formula & space group & functional & remark & result \\
\hline
amorphous MgSiO3 on GaN & - & ML-r2SCAN with hybrid band edges & a learned potential made the glass; this method failed a lab check & electron barrier 3.03 eV \\
BaAg2Te2 & P-3m1 & ML-r2SCAN+rVV10 & - & shear modulus 14.1 GPa \\